Rough figures, taken from calculations and perturbed at random.

Approximate r2SCAN (VASP, relaxed) segregation energy relative to the bulk for P_Si at the a-Ti$_{0.50}$(Si,Ge)0.50/Si$_{0.5}$Ge$_{0.5}$ contact (sample 4, plane 2, site 1, neighbours: 3 Ge, 1 Si): -0.88 eV.
Density functional theory with approximate r2SCAN (Ansatz, unrelaxed) puts the segregation energy relative to the bulk for sample 22 of the contact of amorphous Ti$_{0.50}$Si$_{0.50}$ on silicon with Si replaced by B at plane 3, site 1 (4 Si neighbours) at -0.25 eV.
For wide sample 4 of the Si/amorphous Ti$_{0.50}$Si$_{0.50}$ interface with As in place of Si at site 6 of layer 1 (surrounded by 4 Ti and 3 Si), the segregation energy relative to the bulk expected from approximate HSE06 with spin–orbit coupling is -0.98 eV.
For reference, the approximate r2SCAN (Ansatz, unrelaxed) segregation energy relative to the bulk for B for Si in plane 3 (site 1, with 4 Si as neighbours) at a contact of amorphous Ti0.50Si0.50 on Si, sample 26 is -1.0 eV.
For reference, the approximate r2SCAN (VASP, relaxed) segregation energy relative to the bulk for S for Si in the film (site 2, with 5 Ti and 1 Si as neighbours) at a contact of amorphous Ti0.50Si0.50 on Si, wide sample 8 is about -3.22 eV.
With the approximate r2SCAN (VASP, relaxed) functional, the segregation energy relative to the bulk for sample 14 of the contact of amorphous Ti$_{0.50}$Si$_{0.50}$ on silicon with Si replaced by Se at plane 2, site 1 (4 Si neighbours) works out to about -1.39 eV.
The short answer is that the approximate r2SCAN (VASP, relaxed, force limit: 0.01, k points: 4, spin orbit: False) segregation energy relative to the bulk for P for Si in plane 5 (site 1, with 4 Si as neighbours) at a contact of amorphous Hf0.50Si0.50 on Si, sample 2 is about -0.3 eV.
The segregation energy relative to the bulk obtained with approximate HSE06 with spin–orbit coupling for sample 2 of the contact of amorphous Co$_{0.50}$Si$_{0.50}$ on silicon with Si replaced by P at plane 2, site 2 (4 Si neighbours) is about -1.40 eV.
With the approximate HSE06 with spin–orbit coupling functional, the segregation energy relative to the bulk for the phosphorus dopant replacing silicon at film site 11, next to 8 Ti and 1 Si atoms, in sample 14 of an amorphous Ti$_{0.50}$Si$_{0.50}$ contact to silicon works out to about -1.35 eV.
If you need the segregation energy relative to the bulk for substitutional S on Ge site 3 (4 Ti and 3 Si neighbors) in the amorphous Ti$_{0.50}$(Si,Ge)0.50 contact film on Si$_{0.5}$Ge$_{0.5}$ (wide sample 3), approximate r2SCAN (Ansatz, unrelaxed) gives about -1.5 eV.
Result for sample 2 of the As-doped amorphous Ti$_{0.50}$(Si,Ge)0.50 contact on Si$_{0.5}$Ge$_{0.5}$ (dopant replacing Si at film site 3, next to 7 Ti and 2 Si), approximate HSE06 (VASP, unrelaxed, k points: 2) level, segregation energy relative to the bulk: about -0.96 eV.
Based on approximate r2SCAN (VASP, unrelaxed), the segregation energy relative to the bulk for Ga_Si at the a-Ti$_{0.50}$(Si,Ge)0.50/Si$_{0.5}$Ge$_{0.5}$ contact (sample 14, plane 4, site 1, neighbours: 2 Ge, 2 Si) is estimated at about -0.14 eV.
As for the amorphous Ti$_{0.33}$(Si,Ge)0.67 contact to Si$_{0.5}$Ge$_{0.5}$ with Ge replaced by Ga at film site 6 (neighbouring atoms 3 Ti, 1 Ge and 2 Si, sample 3), the segregation energy relative to the bulk with approximate r2SCAN (VASP, relaxed) comes out at about -0.7 eV.
Based on approximate r2SCAN (VASP, unrelaxed, k points: 3), the segregation energy relative to the bulk for a substitutional aluminum dopant at the a-Ti$_{0.50}$(Si,Ge)0.50-on-Si$_{0.5}$Ge$_{0.5}$ contact (wide sample 3, atomic layer 3, Si site 1, neighbouring atoms: 1 Ge and 3 Si) is estimated at about -0.07 eV.
Approximate HSE06 (VASP, unrelaxed) | S_Si at the a-Ti$_{0.50}$(Si,Ge)0.50/Si$_{0.5}$Ge$_{0.5}$ contact (sample 10, plane 2, site 1, neighbours: 3 Ge, 1 Si) | segregation energy relative to the bulk | -1.4 eV
